Estimated by a model fitted to DFT

{"compound": "4H-silicon carbide", "space_group": "P6_3mc", "system": "C-vacancy-assisted migration of C-site Cr, q = 0", "method": "ML-predicted r²SCAN", "migration barrier [eV]": 5.26}